Note: every value here is a machine-learned estimate of the named method's result; none was calculated or measured. Some random noise has been added.

If ML-predicted r2SCAN is used for substitutional S on the Si site at the ZrGe2/SiGe(001) interface (remark: an idealized interface), the resulting energy of segregation (dopant at the optimal interface site minus dopant in the semiconductor) is about -1.7 eV.
The work of separation (relaxed separated slabs minus the joined interface, per unit area, with the impurity on its preferred side) that ML-predicted r2SCAN assigns to the Pb(001)/lithium niobate-type LiNbO3(11-20) junction incorporating H at a dose of 9.8e14 cm^-2 (remark: not checked against measurements) is 0.2 J/m².
Evaluating the relaxed work of separation (cost per unit area of detaching the film, with the impurity on the more favourable face) for an interface holding a sheet density of 8.4e14 S atoms per cm² between NiAl(110) and aluminium diboride-type YB2(10-11) (remark: not checked against measurements) with ML-predicted r2SCAN gives 0.9 J/m².
For the 1NN complex of one Ru atom in an interstitial position with Te substituting for O in quartz-type GeO2, the binding energy (drop in energy from two distant neutral defects to one neutral pair) expected from ML-predicted HSE06 is about 0.0 eV.
The short answer is that the ML-predicted r2SCAN+rVV10 impurity-modified work of separation for a layer of In(101) on a substrate of aluminium diboride-type ScB2(10-11) with a sheet density of 9.6e14 F atoms per cm² sandwiched between them (remark: this method has passed no lab check, and failed one on pairs that react) is 0.4 J/m².
Evaluating the pair binding strength (energy by which the neutral pair lies below its separate neutral constituents) for an interstitial Ni atom and Co at a site normally held by Si side by side in SiGe with ML-predicted HSE06 gives 1.84 eV.
Evaluating the interfacial dopant segregation energy for an extra Ag atom between lattice sites placed at the TiSi2-on-Ge(001) interface (remark: an idealized interface) with ML-predicted r2SCAN gives about -2.2 eV.
The segregation energy (negative when the best interface site is more stable than a site inside the semiconductor) obtained with ML-predicted r2SCAN for Ni2B on Si(001) with Sb substituting for Si at the interface (remark: an idealized interface) is -1.09 eV.
ML-predicted HSE06 binding energy for a single Bi atom replacing Sb next to Ta substituting for Ga in GaSb (remark: all defects neutral): 0.7 eV.
Note on the Bi_Si substitutional defect at the junction of LaZn (relaxed from COD 9008827) and Si(001) (remark: an idealized interface): interface segregation energy with ML-predicted r2SCAN is -2.0 eV.
In the case of a single F interstitial at the interface that SiGe(110) forms with Pd (remark: an idealized interface), the interface segregation energy (referenced to the dopant inside the semiconductor, negative if the best interface site attracts it) from ML-predicted r2SCAN is -1.1 eV.
Entry for a defect pair in ZnS with F occupying one S site next to Ta at a site normally held by Zn: ML-predicted HSE06 pair binding energy (neutral charge states, negative if unbound) = 0.24 eV.
In ML-predicted HSE06, the pair binding energy (neutral charge states, negative if unbound) associated with HfSiO4 (I41/amd) containing a single B atom replacing Hf and a vacancy left by a missing Si atom as nearest neighbours is 1.1 eV.
The table lists the ML-predicted HSE06 neutral-state binding energy for Hf0.5Zr0.5O2 in hafnia's polar orthorhombic form, with Hf and Zr in alternate (001) planes with an extra Fe atom between lattice sites sitting right next to substitutional Se on the O site as 0.53 eV.
